A fitted model's guesses for real and hypothetical materials.

- Al3Fe3B2RhW (2-1-12) surface (space group P31m): ML-RPBE adsorption energy of Cl by RPBE -1.38 eV
- Ti3Sn2V(PO4)6 (space group R3), (11-20) surface: ML-r2SCAN adsorption energy of HCOO by r2SCAN -2.18 eV